Estimated by a model fitted to DFT

Q: What does estimated r2SCAN+rVV10 give for Ni(001) bonded to Ti-terminated Ti5Si3(10−11) (remark: this method has passed no lab check, and failed one on pairs that react)?
A: The interface separation energy is 4.48 J/m².

Q: What does estimated r2SCAN+rVV10 give for orthorhombic Cu3Sn(021) deposited on cubic Fe(100)?
A: The work of separation per unit area is 3.04 J/m².

Task: estimate the estimated r2SCAN+rVV10 result for B20 PdGa(110) deposited on cubic InAs(110) (remark: this method failed a lab check: work of separation).
Answer: work of separation per unit area 1.52 J/m²

Q: What does estimated r2SCAN+rVV10 give for monoclinic ZrTe3(001) deposited on tetragonal CoPt(001)?
A: The work of separation per unit area is 1.86 J/m².

Q: What does estimated r2SCAN+rVV10 give for orthorhombic BaAg2(011) deposited on tetragonal Nb21S8(110)?
A: The work of separation per unit area is 1.86 J/m².

Q: What does estimated r2SCAN+rVV10 give for rhombohedral LaCuO3(10-14) deposited on perovskite YScO3(001) (remark: this method failed a lab check: work of separation)?
A: The work of separation per unit area is 2.9 J/m².

Task: estimate the estimated r2SCAN+rVV10 result for fcc Rh(111) deposited on tetragonal Ir3Si(110).
Answer: work of separation per unit area 5.05 J/m²

Q: What does estimated r2SCAN+rVV10 give for perovskite Ti3AlC(111) deposited on cubic VH2(111)?
A: The work of separation per unit area is 3.88 J/m².

Task: estimate the estimated r2SCAN+rVV10 result for P-6m2 MoP(10-10) on Pnma SrNbO3(010).
Answer: work of separation per unit area 2.07 J/m²

Q: What does estimated r2SCAN+rVV10 give for tetragonal AgLaOS(001) deposited on cubic AlP(110)?
A: The work of separation per unit area is 1.09 J/m².

Q: What does estimated r2SCAN+rVV10 give for hexagonal Hf3Al3C5(0001) deposited on trigonal Ti3O(0001)?
A: The work of separation per unit area is 3.25 J/m².

Q: What does estimated r2SCAN+rVV10 give for hexagonal Nb4AlC3(0001) deposited on fluorite-type PrH2(110)?
A: The work of separation per unit area is 2.21 J/m².

Q: What does estimated r2SCAN+rVV10 give for cubic BaMoO3(100) deposited on cubic NiMnSb(100)?
A: The work of separation per unit area is 2.9 J/m².

Q: What does estimated r2SCAN+rVV10 give for P4/mmm Ba2Nb5O9(001) on P-4m2 Ga2AsP(100) [zincblende (110)] (remark: this method failed a lab check: work of separation)?
A: The work of separation per unit area is 0.87 J/m².

Q: What does estimated r2SCAN+rVV10 give for P63/mmc Ti2GaC(0001) on Pm-3m NdCd(111)?
A: The work of separation per unit area is 3.03 J/m².

Q: What does estimated r2SCAN+rVV10 give for hexagonal AuSn(10-10) deposited on orthorhombic CaTiO3(010) (remark: this method failed a lab check: work of separation)?
A: The work of separation per unit area is 0.64 J/m².

Q: What does estimated r2SCAN+rVV10 give for cubic SrMnO3(100) deposited on spinel MgSc2S4(100)?
A: The work of separation per unit area is 1.79 J/m².

Q: What does estimated r2SCAN+rVV10 give for hexagonal Mg(10-11) deposited on monoclinic Cu2SiS3(010) (remark: this method failed a lab check: work of separation)?
A: The work of separation per unit area is 1.27 J/m².

Task: estimate the estimated r2SCAN+rVV10 result for cubic LuRh2(100) deposited on hexagonal MoTe2(0001) (remark: this method failed a lab check: work of separation).
Answer: work of separation per unit area 1.33 J/m²

Task: estimate the estimated r2SCAN+rVV10 result for orthorhombic ScGe(010) deposited on tetragonal TaMoN(001).
Answer: work of separation per unit area 1.65 J/m²

Q: What does estimated r2SCAN+rVV10 give for monoclinic Ir4Si5(001) deposited on hcp Tl(0001)?
A: The work of separation per unit area is 1.68 J/m².

Q: What does estimated r2SCAN+rVV10 give for L12 VIr3(110) deposited on foordite SnNb2O6(100) (remark: this method failed a lab check: work of separation)?
A: The work of separation per unit area is 1.74 J/m².

Task: estimate the estimated r2SCAN+rVV10 result for cubic LaB6(111) deposited on trigonal Er2O2Se(0001) (remark: this method failed a lab check: work of separation).
Answer: work of separation per unit area 1.16 J/m²

Task: estimate the estimated r2SCAN+rVV10 result for P4/mmm CuAu(101) on Pm-3m SrHg(110).
Answer: work of separation per unit area 2.07 J/m²